Surrogate-model predictions

formula	space group	case	method	migration barrier [eV]
AlN	P63mc	P migration by the interstitial mechanism, wurtzite, charge +3	ML-estimated DFT (r2SCAN)	1.58
bixbyite scandium(III) oxide	Ia-3	Pt interstitial migration, q = +1	ML-estimated DFT (r2SCAN)	1.38
monoclinic zirconium oxide	P2_1/c	vanadium interstitial migration, q = +1	ML-predicted DFT (r2SCAN)	2.7
3C-silicon carbide	F-43m	C-vacancy-assisted migration of C-site N, q = -1	ML-predicted hybrid DFT (HSE06)	3.84
zinc(II) selenide (ZnSe)	-	Hf interstitial migration, q = +2	estimated hybrid DFT (HSE06)	1.32
corundum aluminium oxide	R-3c	Al-vacancy-assisted migration of Al-site Sr, q = -4	ML-DFT (r2SCAN)	2.75
ZnO	P63mc	N migration by the interstitial mechanism, wurtzite, charge -1	estimated DFT (r2SCAN)	1.58
tetragonal stannous oxide	P4/nmm	O-vacancy-assisted migration of O-site Br, q = +3	estimated DFT (r2SCAN)	1.52
La2O3	P-3m1	S migration by the interstitial mechanism, hexagonal, charge 0	estimated hybrid DFT (HSE06)	0.97
fluorite-type calcium fluoride	Fm-3m	As interstitial migration, q = -1	ML-estimated DFT (r2SCAN)	0.69
elemental silver (Ag)	-	Ag-vacancy-assisted migration of Ag-site Sr	ML-DFT (r2SCAN)	0.94
bixbyite yttrium(III) oxide	Ia-3	B interstitial migration, q = +3	surrogate DFT (r2SCAN)	2
aluminum arsenide (AlAs)	-	vanadium interstitial migration, q = +3	surrogate DFT (r2SCAN)	1.49
ordered ferroelectric HZO	Pc	B interstitial migration, q = +1	ML-DFT (r2SCAN)	1.24
InGaAs2	P-4m2	Mn migration by the interstitial mechanism, ordered zinc-blende, charge +1	ML-predicted hybrid DFT (HSE06)	0.48
rhombohedral lanthanum aluminum oxide	R-3c	Au interstitial migration, q = +3	estimated DFT (r2SCAN)	2.2